# Surrogate-model predictions for known or invented materials

Formula; Functional; Remark; φ_Bn [eV]
monolayer Bi₂Te₃ on a Sn(101) electrode; ML-r2SCAN+rVV10 with HSE06 band edges; this method failed a lab check; -0.65
monolayer antimonene on a Ca₂N electrode; ML-r2SCAN+rVV10 with HSE06 band edges; this method failed a lab check; 0.63